formula & functional & remark & formation energy [eV per atom] \\
\hline
glassy Al₀.₅₁Ta₀.₃₇Sc₀.₁₂O₀.₉₉₄N₀.₅₈₄ & ML-r2SCAN & a learned potential made the glass & -2.3 \\
glassy 52TiO₂·30SiO₂·18SrO & ML-r2SCAN & a learned potential made the glass & -3.1 \\
glassy 70.3SiO₂·21.2Y₂O₃·8.5TiO₂ & ML-r2SCAN & a learned potential made the glass & -3.2 \\
glassy Ga₁₈Ge₈Te₇₄ & ML-r²SCAN+D3 & a learned potential made the glass & -0.1 \\